C18H13AlF2Fr2O3 [P-1] was studied in ML-r2SCAN+rVV10, where its electron effective mass m* equals 6.3 m₀. PdRuF6 [#148] was studied in ML-r2SCAN, where its ΔEf equals -1.78 eV per atom.